Values estimated by a neural network for possibly hypothetical materials:

NaSbS in Pmn2_1, #31 / ML-r2SCAN / bulk modulus B 23.9 GPa